Estimated by a model fitted to DFT

Task: estimate the ML-r2SCAN+rVV10 result for Fm-3m Ag(110) on P4/mbm Hf3Si2(110).
Answer: work per unit area to separate the interface into two free surfaces 2.99 J/m2

Task: estimate the ML-r2SCAN+rVV10 result for Fm-3m ScSb(100) on Fm-3m Ir2P(100).
Answer: work per unit area to separate the interface into two free surfaces 3.28 J/m2

Task: estimate the ML-r2SCAN+rVV10 result for orthorhombic Nb5B6 (010)/monoclinic TaAs2 (20-1).
Answer: work per unit area to separate the interface into two free surfaces 3.68 J/m2

Q: What does ML-r2SCAN+rVV10 give for tetragonal FePt (001)/hexagonal YCuO2 (11-20) (remark: this method failed a lab check: work of separation)?
A: The work per unit area to separate the interface into two free surfaces is 1.6 J/m2.

Task: estimate the ML-r2SCAN+rVV10 result for hexagonal V2AlC (10-10)/tetragonal MgH2 (100) (remark: this method failed a lab check: work of separation).
Answer: work per unit area to separate the interface into two free surfaces 1.39 J/m2

Q: What does ML-r2SCAN+rVV10 give for hexagonal Mo2GaC (0001)/hexagonal NdGa2 (0001)?
A: The work per unit area to separate the interface into two free surfaces is 3.74 J/m2.

Task: estimate the ML-r2SCAN+rVV10 result for tetragonal Ta2B (101)/SiO2 (101) [I-42d] (remark: this method failed a lab check: work of separation).
Answer: work per unit area to separate the interface into two free surfaces 2.9 J/m2

Task: estimate the ML-r2SCAN+rVV10 result for tetragonal CoGa3 (111)/trigonal Ag2BaS2 (0001) (remark: this method failed a lab check: work of separation).
Answer: work per unit area to separate the interface into two free surfaces 1.32 J/m2

Task: estimate the ML-r2SCAN+rVV10 result for orthorhombic perovskite SrRuO3 (100)/α-Al (100).
Answer: work per unit area to separate the interface into two free surfaces 2.29 J/m2

Q: What does ML-r2SCAN+rVV10 give for B2 VTc (110)/orthorhombic Zr3AlN (001)?
A: The work per unit area to separate the interface into two free surfaces is 4.1 J/m2.

Q: What does ML-r2SCAN+rVV10 give for rhombohedral Pt2Te3 (0001)/bcc Na (110)?
A: The work per unit area to separate the interface into two free surfaces is 0.9 J/m2.

Q: What does ML-r2SCAN+rVV10 give for cubic MgS (100)/cubic Ar (111)?
A: The work per unit area to separate the interface into two free surfaces is 0.15 J/m2.

Task: estimate the ML-r2SCAN+rVV10 result for orthorhombic PtSi (101)/cubic LaZn (110).
Answer: work per unit area to separate the interface into two free surfaces 3.15 J/m2

Q: What does ML-r2SCAN+rVV10 give for Hf (0001) on a Sr-terminated orthorhombic perovskite-type SrZrO3 (010) substrate (remark: this method failed a lab check: a work of adhesion's change between two substrates)?
A: The reversible work per unit area to separate the interface into two free surfaces is 1.33 J/m2.

Task: estimate the ML-r2SCAN+rVV10 result for tetragonal Ta2B (001)/orthorhombic Cu2GeTe3 (010).
Answer: work per unit area to separate the interface into two free surfaces 2.58 J/m2

Task: estimate the ML-r2SCAN+rVV10 result for I4/mmm NbPd3(112) on P42/mnm MoO2(100).
Answer: work per unit area to separate the interface into two free surfaces 2.28 J/m2

Task: estimate the ML-r2SCAN+rVV10 result for orthorhombic YSi (111)/tetragonal MnAl (001).
Answer: work per unit area to separate the interface into two free surfaces 2.72 J/m2

Q: What does ML-r2SCAN+rVV10 give for cubic BaO (100)/tetragonal AgGaS2 (110)?
A: The work per unit area to separate the interface into two free surfaces is 0.72 J/m2.

Q: What does ML-r2SCAN+rVV10 give for monoclinic CuAl (001)/cubic Xe (100) (remark: this method failed a lab check: work of separation)?
A: The work per unit area to separate the interface into two free surfaces is 0.25 J/m2.

Task: estimate the ML-r2SCAN+rVV10 result for R-3m PtCoO2(0001) on Fddd Ag2SO4(001) (remark: this method failed a lab check: work of separation).
Answer: work per unit area to separate the interface into two free surfaces 2.42 J/m2

Task: estimate the ML-r2SCAN+rVV10 result for hexagonal LaCu2 (0001)/trigonal Ti3O (0001).
Answer: work per unit area to separate the interface into two free surfaces 3.61 J/m2

Task: estimate the ML-r2SCAN+rVV10 result for fcc Au (100)/tetragonal TaAs (101).
Answer: work per unit area to separate the interface into two free surfaces 2.46 J/m2

Q: What does ML-r2SCAN+rVV10 give for I4/mcm Ta2Ni(211) on Fm-3m Cu(100)?
A: The work per unit area to separate the interface into two free surfaces is 4.22 J/m2.

Task: estimate the ML-r2SCAN+rVV10 result for P63/mmc Zr2InN(10-10) on I4/mmm Sr2TiO4(110) (remark: this method failed a lab check: work of separation).
Answer: work per unit area to separate the interface into two free surfaces 1.09 J/m2

Q: What does ML-r2SCAN+rVV10 give for Cd (0001) on a rock salt-type HfN (110) substrate (remark: this method has passed no lab check, and failed one on pairs that react)?
A: The reversible work per unit area to separate the interface into two free surfaces is 2.12 J/m2.

Q: What does ML-r2SCAN+rVV10 give for hexagonal Nb2AlC (0001)/orthorhombic NiSi (011)?
A: The work per unit area to separate the interface into two free surfaces is 4.83 J/m2.

Task: estimate the ML-r2SCAN+rVV10 result for body-centered tetragonal In (110)/cubic V3Sn (100).
Answer: work per unit area to separate the interface into two free surfaces 2.14 J/m2

Task: estimate the ML-r2SCAN+rVV10 result for α-Ta (111)/monoclinic Gd3BiO3 (100) (remark: this method failed a lab check: work of separation).
Answer: work per unit area to separate the interface into two free surfaces 2.98 J/m2

Q: What does ML-r2SCAN+rVV10 give for tetragonal Y2BiO2 (101)/NiAs-type RhTe (10-10)?
A: The work per unit area to separate the interface into two free surfaces is 0.78 J/m2.

Q: What does ML-r2SCAN+rVV10 give for L10 MnPt (001)/cubic C (111) (remark: this method failed a lab check: work of separation)?
A: The work per unit area to separate the interface into two free surfaces is 4.83 J/m2.

Task: estimate the ML-r2SCAN+rVV10 result for tetragonal Hf2Si (101)/β-Mo2N (001).
Answer: work per unit area to separate the interface into two free surfaces 3.58 J/m2

Q: What does ML-r2SCAN+rVV10 give for tetragonal NbP (001)/MoSi2-type OsAl2 (110) (remark: this method failed a lab check: work of separation)?
A: The work per unit area to separate the interface into two free surfaces is 4.33 J/m2.